- H2SeBr6 [C2/c]: ML-r²SCAN+rVV10 formation energy with spin-orbit coupling -0.20 eV/atom
- rubidium lithium protactinium chloride RbLiPaCl6 [P-31c]: ML-r²SCAN+rVV10 formation energy with spin-orbit coupling -2.26 eV/atom
- praseodymium gold silicide Pr4Au3Si [I4/mmm]: ML-r2SCAN formation energy with spin-orbit coupling -0.79 eV/atom
- intermetallic CaTa2Rh3 [P4/mmm]: ML-r2SCAN formation energy with spin-orbit coupling -0.52 eV/atom
- intermetallic Er5NiHg3 [P63/mcm]: ML-r2SCAN formation energy with spin-orbit coupling -0.47 eV/atom
- intermetallic Cu3AgAl4 [Pmma]: ML-r2SCAN formation energy with spin-orbit coupling -0.14 eV/atom
- intermetallic HoRu2Sn [Fm-3m]: ML-r2SCAN formation energy with spin-orbit coupling -0.45 eV/atom
- Pd5In5V2 [C2/m]: ML-r2SCAN formation energy with spin-orbit coupling -0.36 eV/atom
- intermetallic YCuNi6 [P4/mmm]: ML-r2SCAN formation energy with spin-orbit coupling -0.10 eV/atom
- Ti4Se5S [C2/m]: ML-r²SCAN+rVV10 formation energy with spin-orbit coupling -1.38 eV/atom
- Ir2Mn2Ti2GeSi [P-4m2]: ML-r2SCAN formation energy with spin-orbit coupling -0.62 eV/atom
- Sr2Ca2Y2Ge3Ir4Pt9 [P-4m2]: ML-r2SCAN formation energy with spin-orbit coupling -0.80 eV/atom